At the ML-r2SCAN+rVV10 level, a LuNbO$_{4}$(010)/RuB$_{2}$(100) stack, coincidence cell 4 (remark: this method failed a lab check) shows an interfacial work of separation of 1.31 J m⁻². According to ML-PBEsol, the (031) surface plane of V$_{4}$CN [Imma, no. 74] has a surface energy γ of 2.95 J m⁻². At the ML-r2SCAN+rVV10 level, Ca$_{4}$GeSiO$_{8}$ [P2$_{1}$/m, no. 11] shows a m$_{e}$* of 0.51 m0. According to ML-r²SCAN, the Mo$_{2}$C/AlGaSb$_{2}$(110) interface has an interfacial energy γ of 1.40 J m⁻². According to ML-r2SCAN with HSE06 band edges, a V$_{N}$ center in Li$_{3}$Ca$_{9}$Si$_{2}$Sn$_{4}$N$_{15}$ [C2/c, no. 15] (remark: further charges may be stable) has a (0/−1) level relative to the valence band maximum of 2.57 eV. At the ML-r²SCAN level, manganese in silver at 650 K shows a ΔG$_{seg}$ at grain boundaries of -0.01 eV. At the ML-r2SCAN+rVV10 level, the VSe$_{2}$/ML MoSSe (Se side down) junction shows a W$_{ad}$ (unrelaxed) of 0.32 J m⁻². According to ML-PBEsol, Co$_{15}$B$_{16}$As [Cm, no. 8] has a formation energy per atom of -0.35 eV per atom. According to ML-r²SCAN, the (20$\bar{1}$) surface plane of Au$_{2}$Al$_{5}$ [C2/c, no. 15] has a surface energy γ of 1.01 J m⁻². According to ML-r2SCAN+rVV10, the Ag(111)/ML ZrNCl junction has a W$_{ad}$ (unrelaxed) of 0.42 J m⁻². According to ML-r²SCAN, ZnAl$_{3}$SnAs$_{5}$ [C222, no. 21] has a m$_{e}$* of 0.212 m0. According to ML-r2SCAN+rVV10, Cmc21 Ge2ON2(110) on Fm-3m TiN(100) (remark: this method failed a lab check) has an interfacial work of separation of 2.04 J m⁻². According to ML-RPBE, the (101) surface plane of MgRh$_{2}$In$_{2}$ [Imma, no. 74] has a RPBE E$_{ad}$(OH) of -0.32 eV. At the ML-r2SCAN+rVV10 with HSE06 band edges level, the Mg(0001)–wurtzite-type ZnO(11$\bar{2}$0) interface shows a Schottky barrier height for electrons of -0.30 eV. According to an ML model of a learned potential, Si$_{13}$As$_{14}$Se$_{73}$ glass has a ρ of 3.73 g/cm3. At the ML-PBEsol with spin–orbit coupling level, Sc$_{3}$Mn$_{8}$Si$_{7}$ [Cmcm, no. 63] shows an intrinsic resistivity at 300 K of 180 uOhm cm. At the ML-HSE06 level, NiPd$_{3}$O$_{8}$ [R$\bar{3}$m, no. 166] shows an estimated energy gap of 2.44 eV. According to ML-r²SCAN, V$_{7}$Ge [Im$\bar{3}$m, no. 229] has an estimated energy gap of 0.00 eV. According to ML-PBEsol, the (010) surface of HfTi2Zr3 [C2/m] has a work function Φ of 4.00 eV. At the ML-r²SCAN level, BaLa2Pd4Ge4 [Immm] shows an estimated energy gap of 0.00 eV. According to ML-r²SCAN, Sn$_{2}$GeSi [I$\bar{4}$2d, no. 122] (temperature: 300) has an average LTC at 300 K excluding isotope scattering, from r2SCAN Boltzmann transport calculations of 54 W/m-K. At the ML-r2SCAN+rVV10 with HSE06 band edges level, a SnSe$_{2}$(0001)/La$_{4}$O$_{4}$Se$_{3}$(100) junction shows a valence band offset ΔE$_{v}$ (positive if lower in La$_{4}$O$_{4}$Se$_{3}$) of -0.71 eV. According to an ML model of a dielectric-dependent hybrid with spin–orbit coupling, β-Al1.5Ga0.5O3/β-Al1.25In0.5Ga0.25O3 on β-AlIn0.25Ga0.75O3(001) (remark: this method failed a lab check) has a valence band offset ΔE$_{v}$ (positive if lower in β-Al$_{1.25}$In$_{0.5}$Ga$_{0.25}$O$_{3}$) of -0.24 eV. According to ML-r2SCAN+rVV10, CsKZn2Cl6 [P-1] has a formation energy per atom of -1.82 eV per atom. According to ML-r²SCAN, the (01-15) surface of Ba9Mg2Al9SiAu9 [R3] has a work function Φ of 2.80 eV. At the ML-r2SCAN+rVV10 level, WIn$_{15}$Sb$_{8}$P$_{8}$ [C2, no. 5] shows a bulk elastic modulus of 56 GPa. According to ML-r2SCAN+rVV10 with HSE06 band edges, a ZnWO$_{4}$(010)/monoclinic BiVO$_{4}$(010) junction has a valence band offset ΔE$_{v}$ (positive if lower in BiVO$_{4}$) of -0.71 eV. According to ML-PBEsol+U, MgHfSb$_{2}$O$_{8}$ [Cmmm, no. 65] has a static ε$_{r}$ of 13.9. According to ML-r2SCAN with hybrid band edges, the interface between a-Zn$_{0.6}$Dy$_{0.4}$O$_{0.73}$N$_{0.31}$ and 4H-SiC (remark: a learned potential made the glass; this method failed a lab check; 4f levels left out) has a CBO (Zn$_{0.6}$Dy$_{0.4}$O$_{0.73}$N$_{0.31}$ minus 4H-SiC) of -1.19 eV. At the ML-r²SCAN level, BaIn$_{4}$Mo$_{2}$Pd$_{4}$Au [P$\bar{6}$2m, no. 189] shows an unscreened plasma frequency of 2.80 eV. According to ML-HSE06, MnAl$_{3}$SiOs [Cm, no. 8] has an estimated energy gap of 0.50 eV. According to ML-HSE06, KHf4S8 [P4/ncc] has an estimated energy gap of 0.00 eV.